Surrogate-model predictions for real and hypothetical materials (not calculations):

Pd12Ir2H5 (P3m1) was studied in ML-r2SCAN, where its formation energy per atom equals 0.01 eV atom⁻¹.